Estimated by a model fitted to DFT

Crystal & Method & Remark & Interfacial cleavage energy [J/m2] \\
\hline
interface between Al(001) and SrF₂(111) (fluorite type) & ML-predicted r2SCAN+rVV10 & this method failed a lab check: a work of adhesion's change between two substrates & 0.4 \\